Approximate values from a learned model for materials that may not exist (not first-principles results).

* LaIr₅ on top of CdS (10-10): ML-r2SCAN with HSE06 band edges (remark: this method failed a lab check) electron barrier -0.05 eV
* Y₂C on top of ZnO (0001): ML-r2SCAN with HSE06 band edges (remark: this method failed a lab check) electron barrier -0.03 eV